{"compound": "SrCaNBr", "space_group": "R3m", "method": "ML-DFT-r2SCAN", "hole mass [m_e]": 12.7}
{"compound": "MgGa2SiAs4", "space_group": "P222_1", "method": "ML-r2SCAN+rVV10", "hole mass [m_e]": 0.45}
{"compound": "C20F10O18Sm2", "space_group": "P-1", "method": "ML-r2SCAN+rVV10", "hole mass [m_e]": 10.1}
{"compound": "KLiBeH4", "space_group": "P2_1/m", "method": "ML-DFT-r2SCAN", "hole mass [m_e]": 2.01}
{"compound": "K2CsInCl6", "space_group": "P6_3mc", "method": "ML-r2SCAN+rVV10", "hole mass [m_e]": 7.5}
{"compound": "KH3PO3F", "space_group": "P2_1/c", "method": "ML-DFT-r2SCAN", "hole mass [m_e]": 17.1}
{"compound": "BaThSiGeS6", "space_group": "Ama2", "method": "ML-DFT-r2SCAN", "hole mass [m_e]": 1.98}
{"compound": "Ba4Hf2CrBiS12", "space_group": "P6_3", "method": "ML-r2SCAN+U", "hole mass [m_e]": 2.19}